Rough figures, taken from calculations and perturbed at random.

If you need the work of separation (WoS) for a film of P6_3/mmc Co(0001) on F-43m AlSb(110) (remark: this method failed a lab check: work of separation), approximate r²SCAN+rVV10 gives 2.01 J/m2.
For the segregation energy normalized by the number of defects of a Σ9(114) grain boundary in Cu, second form, with S in hole 2, approximate r²SCAN (VASP, on a learned potential's structure, cutoff ev: 450, mesh ang: 32) yields about -0.4 eV.
Entry for the a-Ba0.5P0.5O1.5N0.17/GaN heterojunction (remark: a learned potential made the glass): approximate r²SCAN with hybrid band edges valence-edge offset (barrier for holes) = 1.03 eV.
For the energy of segregation to the interface from within In0.5Ga0.5P for the Sb-on-P substitutional defect at the interface of In0.5Al0.5P on (001)-oriented In0.5Ga0.5P (1.55×10¹⁴/cm²), the approximate r2SCAN value is 0.02 eV.
Within approximate r2SCAN, the E(Si site, Si0.75Ge0.25 atomic layer 3) − E(main interface site) for thallium occupying germanium or silicon sites at the interface of silicon grown on (001)-oriented Si0.75Ge0.25 (1.66×10¹⁴/cm²) (remark: the alloy is an ordered stand-in) comes to about 0.0 eV.
The approximate r2SCAN value of the minimum energy found with respect to the nearest pair for charge -2 and defect–defect distance 4.43 Å for a complex of a gallium substitutional on hafnium and a nitrogen substitutional on oxygen in ordered Hf0.5Zr0.5O2 (Pc, ordered alloy) is 0.3 eV.
Modelling He migration by the interstitial mechanism in Si2N2O (Cmc21, orthorhombic, charge 0) with approximate r2SCAN, one finds that the migration energy along [0 0 1] is 0.4 eV.
The short answer is that the approximate r2SCAN E(Si site, bulk Si0.25Ge0.75) − E(main interface site) for interstitial Cu at the Ge/Si0.25Ge0.75(001) interface (1.59×10¹⁴/cm²) (remark: another sort of site lies lower; the alloy is an ordered stand-in) is -0.34 eV.
